A fitted model's guesses (not calculations):

We ran ML-DFT (r2SCAN) on the (1 0 1) facet of chalcopyrite Ga₀.₅Al₀.₅P (from the bulk band edges) and found that its ionization energy is 5.45 eV.
When the (0 0 1) facet of Ca3 O24 Se1 V6 Zn3 in P4/nmm (from the bulk band edges) is calculated with ML-hybrid DFT (HSE06), the ionization energy is 8.48 eV.
We ran ML-hybrid DFT (HSE06) on the (0 1 0) facet of Ca2 Mo1 Ni1 O6 in P2₁/c (from the bulk band edges) and found that its ionization energy is 7.42 eV.
When the (01-15) surface of Sb2TeSe2 in R-3m (from the bulk band edges) is calculated with ML-hybrid DFT (HSE06), the ionization energy is 4.89 eV.
We ran ML-hybrid DFT (HSE06) on the (101̄0) facet of La1 Li6 O9 Sb1 Sc2 in P6₃ (from the bulk band edges) and found that its ionization energy is 4.74 eV.
We ran ML-hybrid DFT (HSE06) on the (041) surface of FeSn2SbO8 in Cmmm (from the bulk band edges) and found that its ionization energy is 8.53 eV.
We ran ML-hybrid DFT (HSE06) on the (0 0 1) facet of Be1 Cd2 S5 Zn1 in P4̄ (from the bulk band edges) and found that its ionization energy is 6.16 eV.
We ran ML-hybrid DFT (HSE06) on the (0 0 1) facet of Eu1 Na1 O4 P1 in Cmcm (from the bulk band edges) and found that its ionization energy is 3.45 eV.
When the (112̄0) facet of Bi1 Cu1 O2 in R3̄m (from the bulk band edges) is calculated with ML-DFT (r2SCAN), the ionization energy is 4.22 eV.
We ran ML-DFT (r2SCAN) on the (011̄1) facet of Cl2 H2 O2 Sr1 Yb1 in P3m1 (from the bulk band edges) and found that its ionization energy is 2.74 eV.
When the (0001) facet of As2 Ce1 Cr1 O8 in P3̄ (from the bulk band edges) is calculated with ML-r2SCAN+U, the ionization energy is 5.94 eV.
We ran ML-hybrid DFT (HSE06) on the (1 0 0) facet of Mo1 O5 Zn2 in C2/c (from the bulk band edges) and found that its ionization energy is 7.72 eV.
When the (100) surface of Lu2CrO6 in C2/c (from the bulk band edges) is calculated with ML-DFT (r2SCAN), the ionization energy is 6.99 eV.
We ran ML-hybrid DFT (HSE06) on the (2 1 1) facet of As8 Ge1 O32 Sr3 Zr4 in Cm (from the bulk band edges) and found that its ionization energy is 8.30 eV.
We ran ML-hybrid DFT (HSE06) on the (1 0 0) facet of Al1 Cs1 F4 in I4₁/a (from the bulk band edges) and found that its ionization energy is 10.30 eV.
We ran ML-r2SCAN+rVV10 on the (1 0 1̄) facet of Ge1 Li1 Nd1 S4 in P2₁ (from the bulk band edges) (remark: 4f levels left out) and found that its ionization energy is 5.96 eV.